Estimates only: a machine-learned model predicted what each named method would give, and no value below is a calculation or measurement. Some random noise has been added.

The value we adopt for the ML-estimated r2SCAN work of separation (relaxed, with the impurity staying on whichever surface gives the lower energy) of Ir(001)/Ga2O3(100) (β-gallia structure) with 8.5e14 atoms/cm² of Ti between film and substrate (remark: not checked against measurements) is about 2.22 J/m2.
[ML-estimated HSE06] The pair dissociation energy (energy needed to split the neutral pair into isolated neutral defects) for the first-neighbour pair formed by substitutional Sb on the O site and Y on the In sublattice in InGaZnO4 is 0.0 eV.
With exchange and correlation described by ML-estimated r2SCAN, the relaxed work of separation (impurity left on the energetically preferred surface) for an interface holding 1.3e15 H atoms per square centimetre between K(110) and calcium hexaboride-type LaB6(111) (remark: not checked against measurements) is 0.8 J/m2.
The binding energy (neutral pair relative to its separate neutral parts, positive if bound) that ML-estimated HSE06 assigns to SiGe (F-43m) containing As occupying one Ge site and the F_i defect as nearest neighbours is about 1.2 eV.
In the case of the complex formed when interstitial Hf joins a single C2V defect in Si, the incremental binding energy (separate cluster and interstitial minus the combined complex, all neutral) from ML-estimated HSE06 is 5.50 eV.
For one H atom in an interstitial position in the first coordination shell of Ru on the Zr sublattice in ZrO2, the ML-estimated HSE06 binding energy (drop in energy from two distant neutral defects to one neutral pair) is 4.0 eV.
ML-estimated HSE06 puts the binding energy (separated minus paired, all defects neutral) for substitutional C on the Ge site and a substitutional Bi atom on neighbouring sites in germanium at about 0.45 eV.
